Approximate values from a learned model for materials that may not exist

Within ML-DFT (r2SCAN), SrPd2O4 in I41/a is found to have a predicted band gap Eg of 0.00 eV. Within ML-DFT (r2SCAN), Li3NpO4 in P1 (remark: without LO-TO splitting) is found to have a highest-frequency Γ mode without LO–TO splitting of 676 cm-1. Within ML-DFT (r2SCAN), Al-doped Ir at 500 K is found to have a grain boundary segregation free energy of -0.26 eV. Pt2Ge on GaN(000-1) was studied in ML-r²SCAN with HSE06 band edges (remark: this method failed a lab check), where its barrier height ΦBn equals 1.35 eV. RbLi2In3Se3S3 in C2/m was studied in ML-hybrid DFT (HSE06), where its predicted band gap Eg equals 2.47 eV. ScRhZnAu in Pmmm was studied in ML-DFT (r2SCAN), where its plasma frequency ωp equals 5.39 eV. Within ML-DFT (PBEsol), Mg4Al3 in P6/mmm is found to have a bulk modulus B of 53 GPa. Within an ML model of a learned potential, amorphous Al37Ta35La28 oxide is found to have a density of 6.04 g/cc. Be (0001)/TaN (11−20) (ε-TaN type) was studied in ML-r²SCAN+rVV10 (remark: this method failed a lab check), where its reversible work per unit area to separate the interface into two free surfaces equals 2.09 J/m2. CaSi3 in Pm-3m was studied in ML-DFT (r2SCAN), where its shear modulus equals 59 GPa. US2F2 in Cc was studied in ML-hybrid DFT (HSE06), where its predicted band gap Eg equals 2.29 eV. Within ML-DFT (r2SCAN), the (221) surface of GaMnIr2 in Fm-3m is found to have a surface energy of 2.24 J/m2.